Calculated results with some random noise added

Task: estimate the approximate r2SCAN result for Si substituting In and migrating via a In vacancy in the -2 charge state in InP (space group F-43m) (zinc-blende).
Answer: kinetic barrier to long-range diffusion (in all three dimensions) 2.88 eV

Q: What does approximate r2SCAN give for the +2 state of mobile interstitial Mg in SiGe (space group F-43m) (ordered zinc-blende)?
A: The migration enthalpy (in all three dimensions) is 0.54 eV.